We used a machine-learned model to estimate what the named method would give for every value below; these are not calculations or measurements. Some random noise has been added.

Note that the estimated r2SCAN+rVV10 relaxed work of separation (cost per unit area of detaching the film, with the impurity on the more favourable face) for the Cu(111)-on-SnO₂(101) interface carrying phosphorus at an areal density of 2.5 nm^-2 (remark: this method failed a lab check: a work of adhesion's change between two substrates) is 1.1 J m⁻².
For the Rh(001)/MoN(101̄1) interface after the addition of a sheet density of 1.0e15 chlorine atoms per cm² (remark: not checked against measurements), we find the estimated r²SCAN relaxed work of separation (impurity left on the energetically preferred surface) to be 0.9 J m⁻².
According to estimated r2SCAN+rVV10, the relaxed work of separation (impurity left on the energetically preferred surface) for corundum-structured In₂O₃(112̄0) coated with Co(0001), with sulfur at a dose of 8.7e14 cm^-2 at the boundary (remark: this method failed a lab check: a work of adhesion's change between two substrates) equals 0.43 J m⁻².
The estimated r²SCAN functional places the work of separation after relaxation for the Ir(111)/MoB₂(011̄2) interface after the addition of chlorine at an areal density of 8.1 nm^-2 (remark: not checked against measurements) at 0.3 J m⁻².
Estimated r²SCAN predicts the interfacial work of separation for TiN(001) deposited over 8.7 atoms of oxygen per square nanometre on C49-structured TiSi₂(111) (remark: not checked against measurements) to be 0.1 J m⁻².
If you need the relaxed work of separation (cost per unit area of detaching the film, with the impurity on the more favourable face) for the Li(110)/TaN-terminated Ta₂N(1̄21̄1) stack with 9.8e14 atoms/cm² of chlorine between the layers (remark: not checked against measurements), estimated r²SCAN gives 0.91 J m⁻².
The estimated r2SCAN+rVV10 number for the impurity-modified work of separation of Ta(110)/bixbyite-structured In₂O₃(110) with sulfur impurities at 8.3e14 cm⁻² between film and substrate (remark: this method failed a lab check: a work of adhesion's change between two substrates) is 1.2 J m⁻².
For the Pt(001)/ZnO(101̄0) interface after the addition of 2/3 ML of zirconium (remark: this method failed a lab check: a work of adhesion's change between two substrates), we find the estimated r2SCAN+rVV10 relaxed separation work to be 2.53 J m⁻².
If estimated r²SCAN is used for Bi(0001) in contact with B-terminated HfB₂(0001) across an interface containing 6.3e14 sulfur atoms per square centimetre (remark: not checked against measurements), the resulting impurity-modified work of separation is 0.2 J m⁻².
At the estimated r²SCAN level, the work of separation (relaxed, with the impurity staying on whichever surface gives the lower energy) for Bi(0001) on Pd₂Si(101̄1) with an amount of fluorine equivalent to 1.50 ML between them (remark: not checked against measurements) is 0.3 J m⁻².
For the CoAl(110)/WSi-terminated W₅Si₃(110) boundary decorated with sulfur at 8.2 atoms per nm² (remark: this method has passed no lab check, and failed one on pairs that react), the interfacial work of separation at the estimated r2SCAN+rVV10 level of theory is about 1.4 J m⁻².
The predicted separation energy per unit area (after relaxation, impurity kept on the side that minimizes the energy) for the interface between Pd(001) and C-terminated WC(0001) containing chlorine at a dose of 9.1e14 cm^-2 (remark: this method has passed no lab check, and failed one on pairs that react), using estimated r2SCAN+rVV10, is 0.60 J m⁻².
The estimated r²SCAN prediction for the work of separation (relaxed, with the impurity staying on whichever surface gives the lower energy) of an interface holding a sheet density of 7.2e14 hydrogen atoms per cm² between Pd(001) and RuO₂(100) (remark: not checked against measurements) is about 1.0 J m⁻².
